Output of a DFT surrogate for known or invented materials (not first-principles results)

[ML-r2SCAN+U] Ra6Mn5O15 (R32): average electron effective mass = 10.1 m_e
[ML-r²SCAN] Ba2SrH6 (P-3m1): average electron effective mass = 0.53 m_e
[ML-r2SCAN+rVV10] ordered Cs0.5K0.5Ag7Rh8S16 (P-1): average electron effective mass = 0.93 m_e
[ML-r2SCAN+rVV10] Cs2ScHfO3N (P21/m): average electron effective mass = 0.66 m_e